Every entry in this file is a machine-learned estimate of what the listed functional would return, not a calculated or measured result. Some random noise has been added.

We report the ML-estimated HSE06 defect-pair binding energy (all species neutral, positive for attraction) for one O atom in an interstitial position immediately neighbouring the Be-on-Si substitution in SiGe as about 0.72 eV.
Note on a single Al interstitial bound to the vacancy-dopant cluster In3V in Si (Fd-3m): incremental binding energy (separate cluster and interstitial minus the combined complex, all neutral) with ML-estimated HSE06 is 2.34 eV.
The pair binding energy (energy of the isolated neutral defects minus that of the neutral pair) that ML-estimated HSE06 assigns to substitutional S and a single Al interstitial in adjacent positions in the silicon lattice is 1.9 eV.
Going by ML-estimated HSE06, the pair binding energy (energy of the isolated neutral defects minus that of the neutral pair) for the Zn_i defect as a nearest neighbour of the O_i defect in SiGe, ordered as zinc blende (the real alloy is random) should be about 0.74 eV.
Evaluating the neutral-pair binding energy (positive when the pair is more stable than its separate neutral parts) for a defect pair in SiGe, ordered as zinc blende (the real alloy is random) with a single Au atom replacing Si next to P substituting for Si with ML-estimated HSE06 gives 1.2 eV.
Next is substitutional Y on the Ge site directly beside an interstitial Au atom in Ge (Fd-3m), where ML-estimated HSE06 puts the pairing energy (isolated neutral defects minus neutral pair, positive if bound) at about 2.2 eV.
For one Cu atom in an interstitial position and W at a site normally held by Ge in adjacent positions in the SiGe, ordered as zinc blende (the real alloy is random) lattice, the defect-pair binding energy (all species neutral, positive for attraction) at the ML-estimated HSE06 level of theory is 2.09 eV.
As for the nearest-neighbour configuration of one Li atom in an interstitial position and In substituting for Si in Si (Fd-3m), the binding energy (separated minus paired, all defects neutral) with ML-estimated HSE06 comes out at 1.9 eV.
Next is a single Ta interstitial held at the BeV complex in silicon, where ML-estimated HSE06 puts the attachment energy (one extra neutral interstitial joining a neutral cluster, positive if bound) at 3.3 eV.
What does ML-estimated HSE06 give for the neutral-pair binding energy of a pair of adjacent defects in germanium comprising Zr on the Ge sublattice and Ag at a site normally held by Ge? 1.0 eV.
In ML-estimated HSE06, the binding energy (drop in energy from two distant neutral defects to one neutral pair) associated with Ti substituting for Si immediately neighbouring an interstitial Ti atom in silicon is about 1.5 eV.
When the 1NN complex of Cu occupying one Si site with Ba at a site normally held by Si in SiGe, ordered as zinc blende (the real alloy is random) is treated with ML-estimated HSE06, the complex binding energy (sum of the two neutral formation energies minus that of the neutral pair) is 1.1 eV.
For the Ru-on-Ge substitution adjacent to a single Cd atom replacing Ge in SiGe (remark: all defects neutral), we find the ML-estimated HSE06 pair binding energy to be 0.57 eV.
The ML-estimated HSE06 functional places the pair binding energy (energy of the isolated neutral defects minus that of the neutral pair) for interstitial Cr and an extra Co atom between lattice sites side by side in Si at about 1.29 eV.
Within the ML-estimated HSE06 approximation, the association energy (energy released on pairing, with all species neutral) for a substitutional B atom adjacent to substitutional Li on the Ge site in germanium takes the value 0.53 eV.
